Values estimated by a neural network for known or invented materials.

Calculations on EuRhAl4La2 [P4/mmm] with ML-r2SCAN yield a real dielectric function ε1(633 nm) of 0.1.
Calculations on In16Ge4Pt3Rh [P4/mmm] with ML-r2SCAN yield a real dielectric function ε1(633 nm) of -7.4.
With ML-r2SCAN, we obtain for TiIrZn [P2/m] a real dielectric function ε1(633 nm) of 7.3.
Calculations on ScPtCo [Imma] with ML-r2SCAN yield a real dielectric function ε1(633 nm) of -3.4.
Calculations on La6Mg5Zn [Cmmm] with ML-r2SCAN yield a real dielectric function ε1(633 nm) of -7.3.
Calculations on Y2Sc2Mn2Co3Ni3 [P3m1] with ML-r2SCAN yield a real dielectric function ε1(633 nm) of -1.3.
Calculations on Ca3Mg3AlCu5N8 [C2/m] with ML-r2SCAN yield a real dielectric function ε1(633 nm) of 3.2.
Calculations on Sc2Cu9Au [P4/mmm] with ML-r2SCAN yield a real dielectric function ε1(633 nm) of -2.7.
With ML-r2SCAN, we obtain for BaHg2 [I4_1/amd] a real dielectric function ε1(633 nm) of -6.9.
Calculations on Ru3TaC [Pm-3m] with ML-r2SCAN yield a real dielectric function ε1(633 nm) of 21.9.
Calculations on MgScAg4Bi3Pd12 [P4mm] with ML-r2SCAN yield a real dielectric function ε1(633 nm) of -6.4.
Calculations on AuPbTi [R3m] with ML-r2SCAN yield a real dielectric function ε1(633 nm) of 6.8.
With ML-r2SCAN, we obtain for Ba2YMg3Zn5Pd2 [Cmmm] a real dielectric function ε1(633 nm) of -10.8.
Calculations on BaNb2Sb2 [I4/mmm] with ML-r2SCAN yield a real dielectric function ε1(633 nm) of 8.1.
Calculations on La2Ni3PdZn4 [P-4m2] with ML-r2SCAN yield a real dielectric function ε1(633 nm) of -6.7.
With ML-r2SCAN, we obtain for La6AuZn5 [Cmmm] a real dielectric function ε1(633 nm) of -5.5.
With ML-r2SCAN, we obtain for La4Zn3CoNiIr3 [Pmm2] a real dielectric function ε1(633 nm) of -1.7.
With ML-r2SCAN, we obtain for Y8Al4PdPt3 [I4_1/amd] a real dielectric function ε1(633 nm) of -2.4.
With ML-r2SCAN, we obtain for Ba2Ag3PtSb4 [P-4m2] a real dielectric function ε1(633 nm) of 3.6.
Calculations on Ti2Os3As [P-3m1] with ML-r2SCAN yield a real dielectric function ε1(633 nm) of 22.5.
With ML-r2SCAN, we obtain for Sc3Ni2Zn3 [P-62m] a real dielectric function ε1(633 nm) of -6.3.
With ML-r2SCAN, we obtain for La2AgAu4Ge3 [P-4m2] a real dielectric function ε1(633 nm) of 1.4.
Calculations on LaRh2In [Fm-3m] with ML-r2SCAN yield a real dielectric function ε1(633 nm) of 0.4.
With ML-r2SCAN, we obtain for La4Au [I4/m] a real dielectric function ε1(633 nm) of -11.5.